Estimates for ideal, clean interfaces

{"formula": "cubic Ni3Ge(111) on orthorhombic ruthenium diphosphide (010)", "xc": "surrogate r2SCAN+rVV10", "remark": "this method failed a lab check: work of separation", "interfacial work of separation [J m⁻²]": 3.09}